formula & space group & system & method & remark & result \\
\hline
LiCoWO4 & P21 & (100) surface & ML-r2SCAN+U & - & ionisation energy 4.2 eV \\
Sn2Ga5 & C2/m & - & ML-HSE & - & estimated VBM–CBM gap 0.0 eV \\
1L SnO on a Mo(110) electrode & - & - & ML-r2SCAN+rVV10 & - & work of separation without relaxation 1.7 J/m² \\
VSi2/β-Ga2O3(001) Schottky contact & - & - & ML-r2SCAN with HSE06 band edges & this method failed a lab check & n-type barrier height 0.3 eV \\
ordered Hg0.75Zn0.25HfAs2 (112) & P-4 & - & ML-r2SCAN+rVV10 & - & surface formation energy 0.9 J/m² \\
Hf0.6Sc0.4O1.8/4H-SiC interface & - & - & ML-r2SCAN with hybrid band edges & a learned potential made the glass; this method failed a lab check & conduction band offset (Hf0.6Sc0.4O1.8 relative to 4H-SiC) 0.8 eV \\
Nb2MgO6 (100) & P-1 & from the bulk band edges & ML-HSE & - & ionisation energy 8.8 eV \\
HfLi4N3 (10-10) & P63/mmc & - & ML-r²SCAN & - & vacuum work function 3.1 eV \\
MgCs2GeTe4 & Fddd & - & ML-r2SCAN+rVV10 & - & effective mass of electrons 0.7 m_e \\
CsAgF4 & I4/mcm & (111) surface & ML-r²SCAN & - & ionisation energy 7.8 eV \\
CoSr2O3F & P21/m & - & ML-r2SCAN+U & - & elastic shear modulus 54 GPa \\
TiCs2Te3O12 & R-3m & - & ML-HSE & - & estimated VBM–CBM gap 3.4 eV \\